Within ML-HSE06, La2O3 (R-3m) is found to have a predicted band gap of 5.06 eV. Within ML-r2SCAN with HSE06 band edges, an Au self-interstitial in Pb4AuK3 (Pmmn) (in the growth regime where the defect forms most readily) (remark: further charges may be stable) is found to have a formation energy with Fermi level in mid gap of 0.61 eV. Within ML-HSE06 on a learned potential's paths, Tl diffusing interstitially in TaTl3S4 (I-43m) (ion charge: 1, path: the easiest) is found to have a migration barrier of 0.02 eV. Within ML-r2SCAN, a film of Cd3Pb on amorphous SiO2 (remark: a learned potential made the glass) is found to have a unrelaxed work of separation of 0.04 J/m². GaCd3Al2F15 (C2/c) was studied in ML-r2SCAN, where its predicted band gap equals 5.04 eV. Within ML-r2SCAN with hybrid band edges, amorphous Si0.8La0.2O1.9 in contact with GaN (remark: a learned potential made the glass; this method failed a lab check) is found to have an electron barrier of 3.59 eV. CrAgBaSe3 (P2_1/m) was studied in ML-r2SCAN, where its shear modulus equals 24.3 GPa. Within ML-r2SCAN+U+rVV10, RbCoNi2AgCl8 (Cc) is found to have a hole mass of 5.0 m_e. a film of HfGa3 on F-terminated diamond(111) was studied in ML-r2SCAN with HSE06 band edges (remark: this method failed a lab check), where its electron barrier equals 0.49 eV. amorphous SiO2/HfO2 with a mixed-oxide dipole layer (75% Sc, 25% Li) was studied in ML-r2SCAN (remark: a learned potential made the glass; this method failed a lab check; the HfO2 is largely crystalline), where its threshold shift equals -0.406 V. Ag2GeTe2S (Cmc2_1) (for T = 300 K) was studied in ML-r2SCAN+rVV10, where its isotopically pure lattice thermal conductivity equals 0.45 W/(m K). Within ML-r2SCAN, the (350) surface plane of Sn4Cr8Ba (I4/m) is found to have a work function of 3.78 eV.